We used a machine-learned model to estimate what the named method would give for every value below; these are not calculations or measurements. Some random noise has been added.

Method: estimated HSE06; property: defect-pair binding energy (all species neutral, positive for attraction); structure: the nearest-neighbour pair of the O vacancy and one Ba atom in place of a host Zr atom in ZrSiO4 (I41/amd); value: 7.42 eV.
The short answer is that the estimated r2SCAN interfacial dopant segregation energy for the Co (hcp)/Si(001) interface with a single Cl interstitial (remark: an idealized interface) is -3.2 eV.
In this work, the relaxed work of separation (cost per unit area of detaching the film, with the impurity on the more favourable face) for an overlayer of Au(111) on B-ended NbB2(0001) (aluminium diboride structure) with O at a dose of 8.0e14 cm^-2 at the buried interface (remark: not checked against measurements) at the estimated r2SCAN level is about 0.0 J/m2.
Using estimated HSE06, we find that the neutral-pair binding energy for SiGe, ordered as zinc blende (the real alloy is random) containing one La atom in place of a host Ge atom and one Zr atom in an interstitial position as nearest neighbours is 2.3 eV.
Density functional theory with estimated r2SCAN puts the relaxed work of separation (impurity left on the energetically preferred surface) for the Ti(0001)/rock salt-type ScN(001) junction incorporating B at 4.0 atoms per nm² (remark: not checked against measurements) at 2.69 J/m2.
In the case of Ti(0001) in contact with orthorhombic perovskite-type LaScO3(010) across an interface containing H at an areal density of 8.2 nm^-2 (remark: this method failed a lab check: a work of adhesion's change between two substrates), the relaxed separation energy per unit area from estimated r2SCAN+rVV10 is 2.2 J/m².
The estimated r2SCAN value of the segregation energy (minimum dopant energy over interface sites minus its energy within the semiconductor) for an interface between amorphous Ta0.6Si0.4O2.3 and Si(001) containing the Na_i defect (remark: an idealized interface; a learned potential made the glass) is -2.7 eV.
In the case of a film of Ag(001) on MoO2(100) (tugarinovite structure) with 12.8 H atoms per square nanometre at the interface (remark: this method has passed no lab check, and failed one on pairs that react), the work of adhesion (energy per area to part the interface into relaxed surfaces, leaving the impurity where the energy is lower) from estimated r2SCAN+rVV10 is about 1.35 J/m².
Property: defect-pair binding energy (all species neutral, positive for attraction); system: the nearest-neighbour pair of S at an interstitial site and the Al_Ge substitutional defect in SiGe; estimated HSE06 value: about 0.7 eV.
Applied to an interstitial Mo atom at an interface site in the YB2 (relaxed from COD 1510853)/Ge(001) stack (remark: an idealized interface), estimated r2SCAN gives the segregation energy per dopant atom as -2.3 eV.
Method: estimated HSE06; property: defect-defect binding energy; structure: a substitutional Y atom in the first coordination shell of Ni occupying one Si site in silicon (remark: all defects neutral); value: 1.9 eV.
If you need the pair binding energy (neutral charge states, negative if unbound) for an interstitial Co atom and a single Pt interstitial in adjacent positions in the monoclinic ZrO2 lattice, estimated HSE06 gives about -0.51 eV.
Within the estimated r2SCAN approximation, the interfacial dopant segregation energy for a single Sn atom replacing Si located at the SiGe3(001)/amorphous Tm0.7Al0.3O0.91N0.39 boundary (remark: an idealized interface; a learned potential made the glass) takes the value 0.0 eV.
